Neural-network predictions (not calculations).

B2 Ba2 Mg1 O6 (R-3m, No. 166), Ge incorporated on the B sublattice; ML-r2SCAN with HSE06 band edges (remark: further charges may be stable); E(0/-) - E_VBM 3.06 eV
Ba0.5Sr0.5TiO3/LaScO3 interface, (001) orientation, at the in-plane lattice constant of KTaO3; an ML model of a dielectric-dependent hybrid + SOC (remark: this method failed a lab check); valence band step from LaScO3 to Ba0.5Sr0.5TiO3 0.27 eV
amorphous Ga45Zr33Ta22 oxide; ML-r2SCAN+rVV10 (remark: a learned potential made the glass); mass density ρ_m 5.99 g cm⁻³
Al4 Be2 C1 Ge1 O12(001) slab (P-1, No. 2), from the bulk band edges; ML-DFT-HSE06; valence band maximum below the vacuum level 8.78 eV
Sc7Ag8GaO16 (Cm); ML-B3LYP (remark: without LO-TO splitting); ω_max(Γ) 665 cm^-1
C28H8F10S4 (P-1, No. 2); ML-r2SCAN+rVV10; electron effective mass 2.8 m0
Np1 S5 Se1 Sn1 Tl4 (P-1, No. 2); ML-DFT-r2SCAN; formation energy -0.80 eV/atom
Sr2CaMgO2S2 (P3m1); ML-DFT-r2SCAN; effective mass (holes) 1.65 m0